Q: What does ML-HSE06 on a learned potential's paths give for Zn hopping between interstitial positions in Hg9S14YbZn3 (space group R3m) (ion charge: 2, path: the easiest)?
A: The migration barrier Em is 0.6 eV.

Q: What does ML-r²SCAN on a learned potential's paths give for vacancy-mediated Pt self-diffusion in GaPt8 (space group Pmma) (path: the easiest)?
A: The migration barrier Em is 1.3 eV.

Q: What does ML-HSE06 on a learned potential's paths give for vacancy-mediated Cs self-diffusion in cubic perovskite CsF3Zn (ion charge: 1, path: the easiest)?
A: The migration barrier Em is 1.7 eV.

Q: What does ML-r²SCAN+U on a learned potential's paths give for vacancy-mediated Ca self-diffusion in BCaFeMo4O11 (space group P2/c) (ion charge: 2, path: the easiest)?
A: The migration barrier Em is 1.8 eV.

Q: What does ML-r²SCAN+rVV10 on a learned potential's paths give for vacancy-mediated Zr self-diffusion in ordered Hf1.5Zr0.5Ta2O3 (space group P4/nmm) (path: the easiest)?
A: The migration barrier Em is 3.3 eV.

Q: What does ML-r²SCAN on a learned potential's paths give for La migration by the vacancy mechanism in La (space group Im-3m) (path: the easiest)?
A: The migration barrier Em is 0.3 eV.

Q: What does ML-r²SCAN on a learned potential's paths give for vacancy-mediated Sr self-diffusion in O2SrZn (space group Cmcm) (ion charge: 2, path: the easiest)?
A: The migration barrier Em is 1.6 eV.

Task: estimate the ML-r²SCAN on a learned potential's paths result for Ga migration by the vacancy mechanism in Mg2Cu2Ga (space group Immm) (path: the easiest).
Answer: migration barrier Em 1.1 eV

Task: estimate the ML-r²SCAN on a learned potential's paths result for Pt hopping between interstitial positions in GePt3V2 (space group C2221) (path: the easiest).
Answer: migration barrier Em 0.6 eV

Task: estimate the ML-HSE06 on a learned potential's paths result for Sc migration by the interstitial mechanism in Sc2S3 (space group Fddd) (charge: 3, path: the easiest).
Answer: migration barrier Em 2.1 eV

Q: What does ML-HSE06 on a learned potential's paths give for vacancy-mediated Y self-diffusion in O12WY6 (space group R-3) (ion charge: 3, path: the easiest)?
A: The migration barrier Em is 2.6 eV.

Task: estimate the ML-HSE06 on a learned potential's paths result for vacancy-mediated O self-diffusion in BaO6V2 (space group C2221) (ion charge: -2, path: the easiest).
Answer: migration barrier Em 0.5 eV

Task: estimate the ML-HSE06 on a learned potential's paths result for vacancy-mediated Ag self-diffusion in AgCd2GaSe4 (space group Pmn21) (ion charge: 1, path: the easiest).
Answer: migration barrier Em 1.1 eV

Task: estimate the ML-HSE06 on a learned potential's paths result for vacancy-mediated Ca self-diffusion in BCa3N3 (space group P63/mmc) (ion charge: 2, path: the easiest).
Answer: migration barrier Em 1.0 eV

Q: What does ML-HSE06 on a learned potential's paths give for vacancy-mediated Ra self-diffusion in O13Ra2Ti6 (space group C2/m) (ion charge: 2, path: the easiest)?
A: The migration barrier Em is 2.9 eV.

Task: estimate the ML-HSE06 on a learned potential's paths result for vacancy-mediated O self-diffusion in O2Sn (space group Pbca) (ion charge: -2, path: the easiest).
Answer: migration barrier Em 1.0 eV

Q: What does ML-r²SCAN on a learned potential's paths give for vacancy-mediated Ca self-diffusion in ordered CaZr0.5Ti0.5O3 (space group Fm-3m) (ion charge: 2, path: the easiest)?
A: The migration barrier Em is 2.5 eV.

Task: estimate the ML-HSE06 on a learned potential's paths result for vacancy-mediated Ca self-diffusion in BBiCaO4 (space group Pnma) (ion charge: 2, path: the easiest).
Answer: migration barrier Em 2.2 eV

Task: estimate the ML-r²SCAN+rVV10 on a learned potential's paths result for H migration by the vacancy mechanism in Ba4RuH10 (space group Cmmm) (charge: -2, path: the easiest).
Answer: migration barrier Em 0.8 eV

Task: estimate the ML-r²SCAN on a learned potential's paths result for vacancy-mediated Y self-diffusion in Cu3Mg9Y (space group C2/m) (path: the easiest).
Answer: migration barrier Em 1.7 eV

Task: estimate the ML-r²SCAN on a learned potential's paths result for vacancy-mediated O self-diffusion in CdCl2O8Pa2PbSr2 (space group Cm) (ion charge: -2, path: the easiest).
Answer: migration barrier Em 0.6 eV

Q: What does ML-r²SCAN on a learned potential's paths give for vacancy-mediated Nb self-diffusion in B3In3Nb4Zr2 (space group C2/c) (path: the easiest)?
A: The migration barrier Em is 3.7 eV.

Task: estimate the ML-r²SCAN on a learned potential's paths result for Zr migration by the interstitial mechanism in Zr6Ni16Al7 (space group Fm-3m) (path: the easiest).
Answer: migration barrier Em 1.6 eV

Task: estimate the ML-HSE06 on a learned potential's paths result for vacancy-mediated S self-diffusion in CrPS3Se (space group C2/m) (path: the easiest).
Answer: migration barrier Em 1.2 eV